| Formula | Functional | Remark | Reversible work per unit area to separate the interface into two free surfaces [J m-2] |
|---|---|---|---|
| Al(111) on Pt2Si(101) (ThH2 structure) | ML-r2SCAN+rVV10 | this method failed a lab check | 2.74 |